Formula & Space group & Functional & Distance to the next conduction band [eV] \\
\hline
hexagonal Ba3Rh(CN)3 & P63/m, hexagonal & ML-r2SCAN+rVV10 & 0.5 \\